Please note that all values here are machine-learned estimates of the indicated method's results, not actual calculations or measurements. Some random noise has been added.

For magnesium substituting for Si at the interface of Si(100) with an overlayer of Rh2Ge (remark: an idealized interface), the ML-r2SCAN meta-GGA solute segregation energy (energy with the dopant at its preferred interface site less that with it in the semiconductor) is -2.9 eV.
The ML-r2SCAN meta-GGA interface segregation energy for the LaSn3 (relaxed from COD 5910073)/Si(110) interface with bismuth on the Si sublattice (remark: an idealized interface) is -2.53 eV.
ML-r2SCAN meta-GGA puts the film-substrate work of separation (including relaxation, with the impurity remaining on the surface where it is more stable) for a layer of Ag(001) on a substrate of W-terminated WC(0001) with carbon at 6.8 atoms per nm² sandwiched between them (remark: not checked against measurements) at 1.41 J/m2.
In ML-HSE06 hybrid DFT, the Eb (energy cost of separating the pair) for neutral pair from neutral constituents associated with interstitial oxygen paired with a silicon vacancy in sinoite (Si2N2O) is 4.6 eV.
The entry for Co(0001) in contact with Ti-terminated Ti5Si3(0001) across an interface containing 1.0e15 nitrogen atoms per square centimetre (remark: this method has passed no lab check, and failed one on pairs that react) records the ML-r2SCAN+rVV10 relaxed interfacial work of separation as 2.5 J/m2.
In ML-r2SCAN meta-GGA, the interface segregation energy (lowest-energy interface site minus semiconductor bulk site) associated with substitutional tellurium at the interface that Si(110) forms with IrSn2 (remark: an idealized interface) is -1.71 eV.
Estimated segregation energy (energy change on moving the dopant from inside the semiconductor to its most stable interface site) for an interstitial chromium atom at the buried interface of Zr5Ge3 (Mn5Si3 type)-covered Si(100) (remark: an idealized interface) (ML-r2SCAN meta-GGA): -2.3 eV.
Within the ML-r2SCAN+rVV10 approximation, the work of separation for the NiAl(110)/Y-terminated YB2(11-21) junction incorporating carbon at a dose of 8.4e14 cm^-2 (remark: this method has passed no lab check, and failed one on pairs that react) takes the value 1.6 J/m2.
If you need the binding energy of the complex (neutral defects, energy cost of separating the pair) for H$_{\mathrm{i}}$–F$_{\mathrm{i}}$ in 2H-tungsten(IV) selenide (P6$_3$/mmc), ML-HSE06 hybrid DFT gives 1.45 eV.
The predicted interfacial segregation energy for the Mo_i defect at an interface site in the Ca/SiGe(100) stack (remark: an idealized interface), using ML-r2SCAN meta-GGA, is -1.1 eV.
Checked the ML-r2SCAN meta-GGA segregation energy (final minus initial energy as the dopant leaves the semiconductor interior for the best interface site) for gallium on the Si sublattice at the buried interface of Cr (bcc)-covered Si(100) (remark: an idealized interface) and got -1.0 eV.
